The (Nb_Ni + Ni_Nb) defect complex in nickel niobate in P-1 (charge: 0) was studied in ML-r²SCAN+U, where its swap energy ΔE_swap for two nearby atoms equals 1.80 eV.
Within ML-r²SCAN+rVV10, the (Li_Cs + Cs_Li) defect complex in CsLi2Bi in Pmmn (charge: 0) is found to have a swap energy ΔE_swap for two nearby atoms of 1.77 eV.
Within ML-DFT-r2SCAN, the (Ra_In + In_Ra) defect complex in RaIn2O4 in P21/c (charge: 0) is found to have a swap energy ΔE_swap for two nearby atoms of 1.81 eV.
The (Au_Zn + Zn_Au) defect complex in ZnAu2F8 in P21/c (charge: 0) was studied in ML-DFT-r2SCAN, where its swap energy ΔE_swap for two nearby atoms equals 1.98 eV.
The (Pt_In + In_Pt) defect complex in Ti2Pt2In in P4/mbm (charge: 0) was studied in ML-DFT-r2SCAN, where its swap energy ΔE_swap for two nearby atoms equals 1.79 eV.
Within ML-DFT-r2SCAN, the (P_Li + Li_P) defect complex in lithium tetraselenophosphate in Pmn21 (charge: 0) is found to have a swap energy ΔE_swap for two nearby atoms of 2.71 eV.
The (Ge_Si + Si_Ge) defect complex in ordered IrGe0.75Si0.25 in P21/m (charge: 0) was studied in ML-DFT-r2SCAN, where its swap energy ΔE_swap for two nearby atoms equals -0.01 eV.
Within ML-r²SCAN+U, the (Hf_Mn + Mn_Hf) defect complex in MnHfO3 in R-3 (charge: 0) is found to have a swap energy ΔE_swap for two nearby atoms of 0.97 eV.